Estimates for ideal, clean interfaces

| Crystal | Method | Remark | Work of separation [J/m²] |
|---|---|---|---|
| ScNi2(111) deposited on ε-GaSe(0001) | ML-estimated r2SCAN+rVV10 | this method failed a lab check: work of separation | 1.38 |